SrZnIn3 (space group Cmcm) | ML-r2SCAN | estimated bandgap energy: 0.00 eV
Rb$_{2}$GeSe$_{3}$ (space group P$\bar{1}$, No. 2), (100) surface | ML-r2SCAN | energy of adsorption of OOH (r²SCAN meta-GGA): 4.10 eV
monolayer BiOI on Sn(100) | ML-r2SCAN+rVV10 | work of adhesion W$_{adh}$ for rigid separation: 0.30 J m⁻²
monolayer ZrS$_{2}$ on an In (001) electrode | ML-r2SCAN+rVV10 with HSE06 band edges (remark: this method failed a lab check) | E$_{c}$ − E$_{F}$ at the interface: 0.31 eV
W (110) in contact with O-terminated PtCoO$_{2}$ (0001) (delafossite type) | ML-r2SCAN+rVV10 (remark: this method failed a lab check) | work of interfacial separation per unit area: 4.54 J m⁻²
Pa$_{2}$SrRb$_{2}$O$_{7}$ (space group I4/mmm, No. 139) | ML-HSE06 | estimated bandgap energy: 5.00 eV
zirconium dioxide (ZrO$_{2}$) (space group P2$_{1}$/c, No. 14), (11$\bar{1}$) surface, from the bulk band edges | ML-HSE06 | ionization potential (IP): 7.80 eV
tin (Sn) (space group I4$_{1}$/amd, No. 141), dilute-limit Mn incorporation | ML-r2SCAN | E$_{sol}$ relative to the pure solute element: 0.54 eV